Estimated by a model fitted to DFT

compound & functional & remark & work of interfacial separation [J/m^2] \\
\hline
I4/mmm In(110) on Pm-3m ZrIr3(111) & ML-r2SCAN+rVV10 & - & 3 \\
NbB(010) on top of hexagonal CdSe(11-20) & ML-r2SCAN+rVV10 & this method failed a lab check: work of separation & 2.1 \\
TaMoN(001) on top of bcc W(111) & ML-r2SCAN+rVV10 & - & 2.7 \\
Cr$_3$C$_2$(001) on top of AlInP$_2$(001) [zincblende (100)] & ML-r2SCAN+rVV10 & this method failed a lab check: work of separation & 2.9 \\